Machine-learning estimates for materials that may not exist:

| crystal | space group | functional | c-axis hole effective mass [m_0] |
|---|---|---|---|
| AcHPo | P-6m2 | ML-r²SCAN | 1.53 |
| Sr2NiTeO6 | R-3m | ML-r²SCAN+U | 3.9 |
| tetragonal ThO2 | P4/nbm | ML-r²SCAN | 1.57 |
| C8H2Cu2N12O | C2/c | ML-r²SCAN+rVV10 | 5.0 |
| monoclinic CaLaAgTeSe2 | Pm | ML-r²SCAN+rVV10 | 1.07 |
| orthorhombic Na2CdCl4 | Pbam | ML-r²SCAN+rVV10 | 3.3 |
| hexagonal Na5AgSb2 | P63/mmc | ML-r²SCAN+rVV10 | 1.39 |
| Tl3AsS4 fangite | - | ML-r²SCAN+rVV10 | 1.80 |
| HgAlIO6 | P-31c | ML-r²SCAN | 1.00 |
| LuGaTeO6 | P-31c | ML-r²SCAN | 3.5 |
| trigonal LiTlSO4 | P31c | ML-r²SCAN | 2.36 |
| weberite-type Y3TaO7 | C2221 | ML-r²SCAN | 2.71 |